orthorhombic MgTa2F4 (Imm2) was studied in ML-r2SCAN, where its energy of the next conduction band above the lowest one equals 0.6 eV. Within ML-r²SCAN+rVV10, orthorhombic Ca3YMg3P5 (Cmc21) (at 300 K) is found to have a four-phonon scattering as a percentage of all scattering of heat-carrying phonons of 7. Within ML-r²SCAN+rVV10, monoclinic Ca2SnBi3 (C2/c) is found to have a −ε1/ε2 at 633 nm of 0.8. tetragonal LiMgGa2GeP5 (I-4) was studied in ML-r2SCAN, where its maximum phonon gap equals 22 cm⁻¹. KNbWO6 (Ima2) (at 300 K) was studied in ML-r2SCAN, where its percentage of κ_lat carried by phonon coherences equals 36. monoclinic Cs2CoCl4 (Pm) was studied in ML-r²SCAN+U and HSE06, where its intensity of the strongest IR band equals 146 km/mol. Within ML-r2SCAN, hexagonal SrMn3FeF11 (P63) is found to have an energetic preference for ferromagnetism over the lowest-lying alternative ordering of -57 meV per magnetic atom. Within ML-r2SCAN, Zr2VGaMn (P63/mmc) is found to have an Im ε_inter at ħω = 1.25 eV of 32. Within ML-r2SCAN, hexagonal ZrFe3Ni4Ag5Ir2 (P-6m2) is found to have an interband ε2 averaged over 800–2500 nm of 49. triclinic Sr3La2In2Fe2B4O18 (P-1) was studied in ML-r2SCAN, where its Poisson ratio (ν) equals 0.29. Sr2Ca6Pd (Fm-3m) was studied in ML-r2SCAN, where its optical reflectivity R at 550 nm equals 70 %. Mn2Ru3In (P4/mmm) was studied in ML-r2SCAN, where its hyperbolic spectral bandwidth Δ(ħω) equals 0.00 eV. orthorhombic BaSrHf2W2O12 (Pnma) was studied in ML-r²SCANh, of the electrons alone, at long wavelengths, where its RI equals 2.0. tetragonal EuTc2P2 (I4/mmm) was studied in ML-r²SCAN+U, where its Curie–Weiss temperature equals 54 K. Within ML-r²SCAN+rVV10 and r²SCAN, monoclinic LiGa3Te3Se (C2) is found to have a hole polaron coupling constant (Froehlich alpha) of 0.6. Within ML-r²SCAN + SOC, tetragonal CsTaCl2F4 (P42/mcm) is found to have a VB spin splitting of 0.0 meV.